Machine-learning estimates, not calculations

Al replacing In neighboring Na replacing In in IGZO (InGaZnO₄) in P2/m (ordered alloy) was studied in estimated HSE06 hybrid DFT (remark: shallow levels aren't counted), where its (0/−1) thermodynamic transition level above the valence band edge equals 0.69 eV.
Zn on Si's site next to interstitial K in beta-Si3N4 in P63/m was studied in surrogate HSE06 hybrid DFT (remark: shallow levels aren't counted), where its (+1/0) thermodynamic transition level above the valence band edge equals 0.21 eV.
Within ML-estimated HSE06 hybrid DFT, a Ni interstitial neighboring a Ni interstitial in zincblende Si₀.₅Ge₀.₅ in F4̄3m (ordered alloy) (remark: shallow levels aren't counted) is found to have a (+1/0) thermodynamic transition level above the valence band edge of 0.07 eV.
Within ML-HSE06 hybrid DFT, As replacing Ga neighboring a Li interstitial in monoclinic gallium oxide (remark: shallow levels aren't counted) is found to have a (+3/+1) thermodynamic transition level above the valence band edge of 2.48 eV.